## Sn2InCuSiN4 in Cc
ML-r²SCAN+rVV10 results
estimated energy band gap: 0.8 eV

## InAg47S24 in Amm2
ML-r²SCAN+rVV10 results
estimated energy band gap: 0.7 eV

## Ti3HfS6 in R-3
ML-DFT-r2SCAN results
estimated energy band gap: 0.0 eV

## Bi2Se2S in R3m
ML-r²SCAN+rVV10 results
estimated energy band gap: 0.9 eV

## Y2SiTe3S3 in P-3m1
ML-r²SCAN+rVV10 results
estimated energy band gap: 0.1 eV

## GeNCl in R3m
ML-r²SCAN+rVV10 results
estimated energy band gap: 2.1 eV

## C14H19NO5 in P1
ML-r²SCAN+rVV10 results
estimated energy band gap: 3.7 eV

## Ag4CuZn3Sr8 in C2/m
ML-DFT-r2SCAN results
estimated energy band gap: 0.0 eV